These calculated values have been blurred a little, so none is exact.

Our approximate r2SCAN meta-GGA estimate of the partitioning energy (bulk Al₀.₂₅Ga₀.₇₅As minus bulk GaAs) for substitutional P on the As site at the Al₀.₂₅Ga₀.₇₅As/GaAs(001) interface (areal density 1.56 × 10¹⁴ cm⁻²) is -0.06 eV.
If approximate r2SCAN meta-GGA is used for N on the O site paired with Al on the La site (N_O–Al_La) in hexagonal La₂O₃ (P3̄m1), the resulting (+2/-1) CTL above the VBM is about 1.45 eV.
Estimated 2D migration barrier in the (0 0 1) plane for diffusion of interstitial Pt in ZnO (charge state 0) (approximate r2SCAN meta-GGA): about 1.1 eV.
For 1L-CF/1L-HfNBr (remark: this method failed a lab check: barrier for holes), the approximate r2SCAN+rVV10 with HSE06 band edges valence band step from the top layer to the bottom layer is 2.1 eV.
What does approximate r2SCAN (VASP, relaxed) give for the dopant segregation energy referenced to the bulk of Ga for Ge in plane 5 (site 8, with 1 Ge and 3 Si as neighbours) at a contact of amorphous Ti0.50(Si,Ge)0.50 on Si0.5Ge0.5, wide sample 3? about -0.15 eV.
What does approximate r2SCAN+rVV10 with HSE06 band edges give for the valence band step from the substrate to the film of I-42m Cu2CdSnTe4(001) on F-43m SiC(100)? about 1.7 eV.
What does approximate HSE06 hybrid DFT give for the donor ionization energy (+1/0) of an O-site vacancy paired with Li on the Ga site (V_O–Li_Ga) in monoclinic Ga₂O₃? about 3.20 eV.
